Estimated by a model fitted to DFT

| Compound | Symmetry | System | Theory | Migration barrier [eV] |
|---|---|---|---|---|
| hexagonal SiC | P63mc | As(i) diffusion, 4H, q=+3 | surrogate r²SCAN | 2.46 |